formula; symmetry; case; theory; remark; result
a-Ge0.47Se0.29Te0.17Ga0.07; -; -; an ML model of a learned potential; -; density (d) 4.9 g/cc
Co2GaLa5; P1; -; ML-r²SCAN; -; bulk modulus 37 GPa
strontium metasilicate; C2/c; thulium dopant on a strontium site, under the most favorable growth conditions for the defect; ML-r2SCAN with HSE06 band edges; further charges may be stable; formation energy (E_F = E_g/2) -0.6 eV
CdBeS2; I-42d; Cd on Be's site; ML-r2SCAN with HSE06 band edges; further charges may be stable; (0/+) CTL above the VBM 0.1 eV
MoN on Ga2AsP(110); -; -; ML-r²SCAN; -; interfacial energy -2.0 J/m^2
amorphous Ni66Hf34; -; -; ML-r²SCAN; "a learned potential made the glass; the modulus is about 15% above a fully relaxed glass's"; tensile modulus 114 GPa
K2O8Te3; C2/m; -; ML-HSEsol; -; formation energy -1.2 eV atom⁻¹
As4Ca3Co; P2/m; -; ML-HSE; -; estimated band gap E_g 0.0 eV
AgPdS4; Imma; -; ML-r2SCAN+rVV10; -; estimated band gap E_g 0.0 eV
In0.4375Al0.4375Ga0.125P0.625Sb0.375/InxAl1−xAs (x = 0.875) heterojunction on a (001) InP substrate; -; -; ML-HSE06 + SOC; this method failed a lab check; VBM of In0.4375Al0.4375Ga0.125P0.625Sb0.375 relative to In0.875Al0.125As 0.0 eV
largely disordered Tl3Mg–amorphous Al2O3 interface, with 2 interfacial O atoms per nm²; -; -; ML-r²SCAN; a learned potential made the glass; work of separation W_sep without relaxation 1.9 J/m^2
LaSi4SnTh2; Amm2; (010) surface; ML-RPBE; -; nitrogen adsorption energy calculated with the RPBE functional -1.0 eV
cubic Nb3Al2C (100) deposited on cubic LiCl (100); -; -; ML-r2SCAN+rVV10 with HSE06 band edges; this method failed a lab check; φ_Bn 3.1 eV
Er2InS4; Pca21; (010) surface, from the bulk band edges; ML-HSE; 4f levels left out; IP 5.6 eV
NaP4Ti3; R-3m; -; ML-r2SCAN, quasi-harmonic to first order; -; average linear CTE at room temperature (r2SCAN) 14 ppm/°C
GdGaO3; I4/mcm; N on O's site; ML-r2SCAN with HSE06 band edges; further charges may be stable; (−/0) CTL above the VBM 2.0 eV